Surrogate-model predictions

According to surrogate r2SCAN+rVV10, ScSe(100) on a CaGa₂As₂(101̄4) substrate (remark: this method failed a lab check: work of separation) has a work per unit area to separate the interface into two free surfaces of 0.87 J/m2.
At the surrogate r2SCAN+rVV10 level, Nb₂Se(001) on a Li(100) substrate shows a work per unit area to separate the interface into two free surfaces of 1.2 J/m2.
According to surrogate r2SCAN+rVV10, CaCd₂Sb₂(0001) on a Si(100) substrate has a work per unit area to separate the interface into two free surfaces of 1.28 J/m2.
At the surrogate r2SCAN+rVV10 level, La(001) on MoSi2(110) (molybdenum disilicide structure) (remark: this method has passed no lab check, and failed one on pairs that react) shows a reversible work per unit area to separate the interface into two free surfaces of 2.58 J/m2.
According to surrogate r2SCAN+rVV10, Sc₄C₃(110) on a LiI(110) substrate has a work per unit area to separate the interface into two free surfaces of 1.28 J/m2.
At the surrogate r2SCAN+rVV10 level, ScSi(111) on a HfS₂(0001) substrate (remark: this method failed a lab check: work of separation) shows a work per unit area to separate the interface into two free surfaces of 0.7 J/m2.
According to surrogate r2SCAN+rVV10, CuGaSe₂(110) on a RbIO₃(112̄0) substrate has a work per unit area to separate the interface into two free surfaces of 0.5 J/m2.
According to surrogate r2SCAN+rVV10, CrSb(0001) on a rhombohedral InSe(0001) substrate (remark: this method failed a lab check: work of separation) has a work per unit area to separate the interface into two free surfaces of 1.69 J/m2.
According to surrogate r2SCAN+rVV10, P-3m1 PtSe2(0001) on P63/mmc Be(10-10) has a work per unit area to separate the interface into two free surfaces of 0.83 J/m2.
At the surrogate r2SCAN+rVV10 level, P63/mmc NiSb(10-10) on Pm-3m MgPd(111) shows a work per unit area to separate the interface into two free surfaces of 2.14 J/m2.
At the surrogate r2SCAN+rVV10 level, Pt₃Te₄(0001) on a Th(100) substrate shows a work per unit area to separate the interface into two free surfaces of 2.07 J/m2.
At the surrogate r2SCAN+rVV10 level, I4/mmm TaNi2(110) on Fm-3m Ca(110) shows a work per unit area to separate the interface into two free surfaces of 2.25 J/m2.
At the surrogate r2SCAN+rVV10 level, NbB(010) on a Hf(101̄1) substrate shows a work per unit area to separate the interface into two free surfaces of 4.63 J/m2.
At the surrogate r2SCAN+rVV10 level, Fd-3m YRh2(111) on R-3m B6As(0001) (remark: this method failed a lab check: work of separation) shows a work per unit area to separate the interface into two free surfaces of 3.62 J/m2.
At the surrogate r2SCAN+rVV10 level, Ti₃B₄(001) on a LaPt₂(110) substrate shows a work per unit area to separate the interface into two free surfaces of 3.32 J/m2.
At the surrogate r2SCAN+rVV10 level, YIr₂(110) on a PbBr₂(101) substrate (remark: this method failed a lab check: work of separation) shows a work per unit area to separate the interface into two free surfaces of 1.48 J/m2.
According to surrogate r2SCAN+rVV10, InN(112̄0) on a CrN(100) substrate has a work per unit area to separate the interface into two free surfaces of 1.68 J/m2.
At the surrogate r2SCAN+rVV10 level, hexagonal C(0001) on an In₂Ge₂O₇(110) substrate (remark: this method failed a lab check: work of separation) shows a work per unit area to separate the interface into two free surfaces of 0.28 J/m2.
At the surrogate r2SCAN+rVV10 level, LaZn₅(0001) on an Ag₂SeO₄(001) substrate (remark: this method failed a lab check: work of separation) shows a work per unit area to separate the interface into two free surfaces of 1.91 J/m2.
According to surrogate r2SCAN+rVV10, TaN(112̄0) [P6̄m2] on a LuNbO₄(110) substrate (remark: this method failed a lab check: work of separation) has a work per unit area to separate the interface into two free surfaces of 1.94 J/m2.
According to surrogate r2SCAN+rVV10, Pc Ag2ZnSiS4(010) on P63mc ZnS(10-10) has a work per unit area to separate the interface into two free surfaces of 0.59 J/m2.
According to surrogate r2SCAN+rVV10, MgPd(110) on a CdTe(110) substrate (remark: this method failed a lab check: work of separation) has a work per unit area to separate the interface into two free surfaces of 1.14 J/m2.
According to surrogate r2SCAN+rVV10, P63/mmc Ta2GaC(0001) on Fm-3m Ba2MgWO6(111) (remark: this method failed a lab check: work of separation) has a work per unit area to separate the interface into two free surfaces of 1.49 J/m2.
At the surrogate r2SCAN+rVV10 level, Ta₂Si(101) on an Ag(111) substrate shows a work per unit area to separate the interface into two free surfaces of 2.56 J/m2.
At the surrogate r2SCAN+rVV10 level, Ru(101̄0) on a Mo₂GaC(0001) substrate shows a work per unit area to separate the interface into two free surfaces of 6.05 J/m2.
At the surrogate r2SCAN+rVV10 level, VN(100) on a PdTe₂(0001) substrate shows a work per unit area to separate the interface into two free surfaces of 0.97 J/m2.
According to surrogate r2SCAN+rVV10, Zr₅Te₆(101̄0) on a PdSe(100) substrate (remark: this method failed a lab check: work of separation) has a work per unit area to separate the interface into two free surfaces of 1.45 J/m2.
At the surrogate r2SCAN+rVV10 level, CoGa₃(100) on a Ca₂AsI(101̄4) substrate (remark: this method failed a lab check: work of separation) shows a work per unit area to separate the interface into two free surfaces of 1.05 J/m2.
At the surrogate r2SCAN+rVV10 level, HfMo₂(111) on a Co₂FeAl(111) substrate shows a work per unit area to separate the interface into two free surfaces of 4.97 J/m2.
According to surrogate r2SCAN+rVV10, Fm-3m TiC(100) on P4/nmm CaHBr(001) (remark: this method failed a lab check: work of separation) has a work per unit area to separate the interface into two free surfaces of 0.24 J/m2.
At the surrogate r2SCAN+rVV10 level, InSe(0001) [P6₃/mmc] on a MgI₂(0001) substrate shows a work per unit area to separate the interface into two free surfaces of 0.22 J/m2.
At the surrogate r2SCAN+rVV10 level, TmAu(100) on a TaMoN(001) substrate shows a work per unit area to separate the interface into two free surfaces of 2.45 J/m2.